These calculated values have been blurred a little, so none is exact

silicon, complex of a substitutional S impurity and a substitutional Sb impurity by approximate HSE06 -> trap depth Ec − Et (+/0) 0.43 eV
gallium nitride, complex of a C substitutional on N and a Li substitutional on Ga by approximate HSE06 (remark: C_N–Li_Ga(+3) can rearrange into a lower defect; C_N–Li_Ga can rearrange into a lower defect) -> trap depth Ec − Et (3+/+) 1.78 eV